Estimated by a model fitted to DFT

At the surrogate r2SCAN+rVV10 level, P63/mmc Tc(10-10) on P-31m Ta2N(11-2-1) shows a work of interfacial separation of 5.05 J m-2.
According to surrogate r2SCAN+rVV10, tetragonal NbTe₄(100) on top of rhombohedral MgAl₂Se₄(0001) (remark: this method failed a lab check: work of separation) has a work of interfacial separation of 0.23 J m-2.